# Neural-network predictions for materials that may not exist (not first-principles results)

According to ML-r2SCAN meta-GGA, LaNi2Cu10 (Fmmm) has an elastic constant (C33) of 212 GPa.
At the ML-r2SCAN meta-GGA level, Sc4CS (C2/m) shows an elastic constant (C33) of 148 GPa.